Surrogate-model predictions

ThOS(001) [P4/nmm] grown on TlCl(100) [Pm-3m]
functional: ML-predicted r2SCAN+rVV10
separation work: 0.26 J/m^2

NaF(100) [Fm-3m] grown on CuRhO2(10-11) [R-3m]
functional: ML-predicted r2SCAN+rVV10
separation work: 0.38 J/m^2

SrPd5(0001) [P6/mmm] grown on CuBSe2(103) [I-42d]
functional: ML-predicted r2SCAN+rVV10
remark: this method failed a lab check: work of separation
separation work: 1.88 J/m^2

Co(111) [Fm-3m] grown on V3Sb(100) [Pm-3n]
functional: ML-predicted r2SCAN+rVV10
separation work: 4 J/m^2

Al(111)/SnO2-terminated BaSnO3(001)
functional: ML-predicted r2SCAN+rVV10
remark: this method failed a lab check: a work of adhesion's change between two substrates
ideal work of separation (W_sep): 2.06 J/m^2

BaAgP(10-12) [P6_3/mmc] grown on GeTe(11-20) [R3m]
functional: ML-predicted r2SCAN+rVV10
separation work: 1.12 J/m^2

SrMg(111) [Pm-3m] grown on GaSe(0001) [P-6m2]
functional: ML-predicted r2SCAN+rVV10
remark: this method failed a lab check: work of separation
separation work: 0.65 J/m^2

PtSn(10-10) [P6_3/mmc] grown on NbB(010) [Cmcm]
functional: ML-predicted r2SCAN+rVV10
separation work: 3.25 J/m^2

Cmcm LaRh(010) on P63/mcm Zr5Ge3(10-10)
functional: ML-predicted r2SCAN+rVV10
separation work: 2.46 J/m^2

BaO2(110) [I4/mmm] grown on PbS(100) [Fm-3m]
functional: ML-predicted r2SCAN+rVV10
separation work: 0.62 J/m^2

ScSe(100) [Fm-3m] grown on As2O5(100) [P2_12_12_1]
functional: ML-predicted r2SCAN+rVV10
remark: this method failed a lab check: work of separation
separation work: 2.98 J/m^2

GaN(10-10) [P6_3mc] grown on CsHgF3(100) [Pm-3m]
functional: ML-predicted r2SCAN+rVV10
separation work: 2.03 J/m^2

Ca(111)/LiYF4(112)
functional: ML-predicted r2SCAN+rVV10
remark: this method failed a lab check: a work of adhesion's change between two substrates
ideal work of separation (W_sep): 0.6 J/m^2

Ru(10-11) [P6_3/mmc] grown on PtSb(10-10) [P6_3/mmc]
functional: ML-predicted r2SCAN+rVV10
separation work: 2.72 J/m^2

Ca(111)/Si-terminated La2SiO5(010)
functional: ML-predicted r2SCAN+rVV10
remark: this method failed a lab check: a work of adhesion's change between two substrates
ideal work of separation (W_sep): 1.01 J/m^2

Pd2Si(10-10) [P-62m] grown on CdTe(110) [F-43m]
functional: ML-predicted r2SCAN+rVV10
remark: this method failed a lab check: work of separation
separation work: 1.21 J/m^2